Neural-network predictions for materials that may not exist (not calculations)

- Si2O(CBr2) (Pccn), Br on Si's site: ML-HSE (remark: further charges may be stable) E(−1/0) - E_VBM 2.26 eV
- SnCaSr (P21/m, No. 11), S substitutional on Ca (SCa): ML-r²SCAN with HSE06 band edges (remark: further charges may be stable) E(−1/0) - E_VBM 0.28 eV
- PdBaTeO6 (P312, No. 149), C substitutional on O (CO): ML-HSE (remark: further charges may be stable) E(−1/0) - E_VBM 2.69 eV
- Sc3YSe6 (P21/m, No. 11), Sb substitutional on Se (SbSe): ML-r²SCAN with HSE06 band edges (remark: further charges may be stable) E(−1/0) - E_VBM 0.51 eV
- Zr7Ba2O16 (R-3, No. 148), Nb substitutional on Zr (NbZr): ML-HSE (remark: further charges may be stable) E(−1/0) - E_VBM 4.70 eV
- YBO2S (Cmc21), F on O's site: ML-HSE (remark: further charges may be stable) E(−1/0) - E_VBM 3.37 eV
- InGaO3 (P63/mmc), Mg on In's site: ML-DD-RSH-CAM (remark: further charges may be stable) E(−1/0) - E_VBM 1.91 eV
- KDyS2 (R-3m), Zr on Dy's site: ML-DD-RSH-CAM (remark: further charges may be stable; 4f levels left out) E(−1/0) - E_VBM 3.88 eV